These calculated values have been blurred a little, so none is exact

SiGe, ordered as zinc blende (the real alloy is random), P on Si's site next to interstitial H by approximate HSE06 (remark: P_Si–H_i(+2) can rearrange into a lower defect; P_Si(+1) can rearrange into a lower defect) -> binding energy associated with P_Si(+1) + H_i(+1) → P_Si–H_i(+2) -0.07 eV